Estimates for ideal, clean interfaces

crystal	method	remark	work of separation [J/m²]
strontium(001)/Nb-ended aluminium diboride-structured niobium diboride (0001) interface	estimated r2SCAN+rVV10	this method has passed no lab check, and failed one on pairs that react	1.72
CuZn(110)/rock salt-structured strontium oxide (001) interface	estimated r2SCAN+rVV10	this method failed a lab check: a work of adhesion's change between two substrates	0.9
bismuth ferrite (11-20) with a copper disulfide (110) overlayer	estimated r2SCAN+rVV10	this method failed a lab check: work of separation	1.14
CaZn2P2(0001) with a dirhodium phosphide (111) overlayer	estimated r2SCAN+rVV10	this method failed a lab check: work of separation	2.28
lanthanum monotelluride (100) with a NbGa3(112) overlayer	estimated r2SCAN+rVV10	-	1.55
ThGe(100) with a zirconium digermanide (001) overlayer	estimated r2SCAN+rVV10	-	1.76
tetragonal germanium dioxide (110) with a scandium monogermanide (111) overlayer	estimated r2SCAN+rVV10	this method failed a lab check: work of separation	1.3
lanthanum nitride (100) with a barium oxide (100) overlayer	estimated r2SCAN+rVV10	-	1.32
strontium titanate (100) with a Ba2NF(10-14) overlayer	estimated r2SCAN+rVV10	-	2.97
strontium orthotitanate (110) with a PtSn(10-10) overlayer	estimated r2SCAN+rVV10	this method failed a lab check: work of separation	0.73
Zr3Te(100) with a TiAlN2(110) [rock salt (100)] overlayer	estimated r2SCAN+rVV10	-	1.75
P6/mmm YGa2(0001) on Pm-3m TmAu(111)	estimated r2SCAN+rVV10	-	2.4